We used a machine-learned model to estimate what the named method would give for every value below; these are not calculations or measurements. Some random noise has been added.

Checked the surrogate HSE06 binding energy of the complex for neutral defects (positive = bound) for Si_O-Pt_i in α-tin monoxide (P4/nmm) and got 2.30 eV.
The surrogate HSE06 value of the pairing energy (neutral pair from neutral constituents, > 0 is attractive) for Pt on Ca's site next to interstitial H in CaF2 (Fm-3m) is 2.2 eV.
The surrogate HSE06 incremental interstitial binding energy for one Al atom in an interstitial position held at the vacancy-centred Sn2V cluster in diamond-cubic germanium (Fd-3m, cubic) (remark: all defects neutral) is about 4.53 eV.
The surrogate HSE06 value of the interstitial binding energy (relative to the existing neutral cluster and a distant neutral interstitial, positive if bound) for Ge containing a single Na interstitial attached to the S4V cluster is about 2.34 eV.
In surrogate r2SCAN+rVV10, the work of separation associated with the Bi(0001)/YB6(111) (calcium hexaboride structure) interface after the addition of P impurities at 1.3e15 cm⁻² (remark: this method has passed no lab check, and failed one on pairs that react) is 0.25 J m-2.
We report the surrogate HSE06 binding energy (energy released on pairing) for neutral defects for S(Ge)-Br(Ge) in diamond-cubic germanium as 1.97 eV.
[surrogate HSE06] The binding energy (positive if they attract) (between neutral defects) for the tungsten-zinc pair (W_{i}–Zn_{i}) in CuAu-I ordered In0.5Ga0.5As (ordered mixed crystal) is 0.48 eV.
Note on substitutional Sb on the As site next to interstitial Mo in cubic boron arsenide: pair binding energy (neutral defects, positive = bound) with surrogate HSE06 is about 0.19 eV.
For Li(110) on Nb-terminated NbB2(0001) (aluminium diboride structure) with a sheet density of 3.6e14 O atoms per cm² between them (remark: not checked against measurements), the separation energy per unit area (after relaxation, impurity kept on the side that minimizes the energy) expected from surrogate r²SCAN is 2.1 J m-2.
[surrogate r2SCAN+rVV10] The relaxed film-substrate work of separation for the TiN(001)-on-BaO-terminated BaTiO3(001) (cubic perovskite structure) interface carrying 10.1 atoms of H per square nanometre (remark: this method failed a lab check: a work of adhesion's change between two substrates) is 0.2 J m-2.
Going by surrogate HSE06, the Eb (neutral defects, energy cost of separating the pair) for As on O's site next to As on O's site in wurtzite ZnO (P63mc) should be 1.05 eV.
The pair binding energy (neutral pair from neutral constituents, energy released on pairing) obtained with surrogate HSE06 for hydrogen in an interstitial position neighboring a hydrogen-on-oxygen substitution in sinoite (disilicon dinitride oxide) is 2.81 eV.
Applied to the Bi(0001)/NiSi(011) (MnP structure) stack with 3.8e14 F atoms per square centimetre between the layers (remark: not checked against measurements), surrogate r²SCAN gives the interfacial work of separation (both surfaces relaxed, impurity retained by the one that binds it more strongly) as 0.1 J m-2.
